# Predictions of a model fitted to DFT for real and hypothetical materials

ML-r2SCAN predicts that alpha-K3NiO2 has a B_0 of 32.4 GPa.
ML-r2SCAN gives the (11-20) surface of WNiAlP2 [P3m1] a DFT-r2SCAN adsorption energy of atomic nitrogen of -0.92 eV.